ML-r2SCAN+rVV10 gives PtRhSe4 (P2/m, no. 10) a Poisson's coefficient ν of 0.28. ML-r2SCAN+U shifted to the HSE06 gap gives Fe2MoSe3O10 (P1, no. 1) a lowest photon energy with direct absorption coefficient α_dir ≥ 10 μm⁻¹ of 3.2 eV.